Estimates, from a fitted model

compound | ML-estimated Debye temperature [K]
CsDyCdS3: 197
Sn(MoO4)2: 325
VCr3F4: 386
K2In2P3: 251
Ge0.26TePb0.74: 169
PrCuAu3: 187
CuSbS: 255
Ba3CoSn9: 200
LuCo0.92Pd0.08C2: 444
Al2Mo3Cr: 508
LuAgGe4: 273
TaNi2B2: 484
Ni6W6Ge: 386
YbP2: 320
As6Ru7Y4: 335
Sr2CuTe0.32W0.68O6: 379
Rh15Zr2O15: 396
Ca0.8Pr0.2Al3Pd2: 383
YMg2Mn9: 382
LaCu2Sb2 [P4/nmm]: 252
TaGe2Au2: 205
HoPt1.67Zn0.33: 251
LaSr0.26Ba0.74NiO4: 360
Hf0.57Ta0.43 [P63/mmc]: 164
TmCoNiTe3P2: 258
Ti0.7838Ta0.0682Nb0.238Al0.91: 483
BaEu2ZnTe5: 162
La3Fe5O12: 460
Ta0.94Er0.06B1.92: 641
ErAsS: 317
Nb20.4Rh5.7Si0.1Ge3.8: 375
LaCu3As: 278